# Learned estimates of DFT results for known or invented materials

Task: estimate the ML-r²SCAN+rVV10 result for CrPS4 (2L) (remark: this method failed a lab check).
Answer: work of separation 0.254 J/m²

Task: estimate the ML-r²SCAN+rVV10 result for NiBr2 (2L) (remark: this method failed a lab check).
Answer: work of separation 0.220 J/m²

Q: What does ML-r²SCAN+rVV10 give for Cu2As4S3Cl2 (2L) (remark: this method failed a lab check)?
A: The work of separation is 0.351 J/m².

Q: What does ML-r²SCAN+rVV10 give for SO2 (2L) (remark: this method failed a lab check)?
A: The work of separation is 0.193 J/m².

Task: estimate the ML-r²SCAN+rVV10 result for NiRhTe4 (2L) (remark: this method failed a lab check).
Answer: work of separation 0.741 J/m²

Task: estimate the ML-r²SCAN+rVV10 result for bilayer VSe2Cl2 (remark: this method failed a lab check).
Answer: work of separation 0.232 J/m²

Task: estimate the ML-r²SCAN+rVV10 result for AlSiTe3 (2L) (remark: this method failed a lab check).
Answer: work of separation 0.246 J/m²

Task: estimate the ML-r²SCAN+rVV10 result for bilayer CrSeBr (remark: this method failed a lab check).
Answer: work of separation 0.242 J/m²

Q: What does ML-r²SCAN+rVV10 give for Sb2Se3 (2L) (remark: this method failed a lab check)?
A: The work of separation is 0.302 J/m².

Task: estimate the ML-r²SCAN+rVV10 result for TaNiS2 (2L) (remark: this method failed a lab check).
Answer: work of separation 0.383 J/m²

Q: What does ML-r²SCAN+rVV10 give for MgB2Se6 (2L) (remark: this method failed a lab check)?
A: The work of separation is 0.264 J/m².

Task: estimate the ML-r²SCAN+rVV10 result for TaSe3 (2L) (remark: this method failed a lab check).
Answer: work of separation 0.381 J/m²